Machine-learning estimates for possibly hypothetical materials

lanthanum hafnium silicon strontium oxide glass (La0.4Hf0.25Si0.2Sr0.15O1.65); ML-r2SCAN (remark: a learned potential made the glass); static dielectric constant: 17
In5Sc3 (space group Cmcm), (110) facet; ML-r2SCAN; surface energy: 1.0 J m⁻²